These calculated values have been blurred a little, so none is exact

wurtzite AlN, Sc on Al's site next to Si on Al's site | approximate HSE06 | binding energy (positive if they attract) (Fermi level at the conduction band's bottom): 0.9 eV
wurtzite ZnO (P63mc), single O vacancy and the In_Zn substitutional defect side by side | approximate HSE06 | fixed-charge binding energy (q = +1): 0.46 eV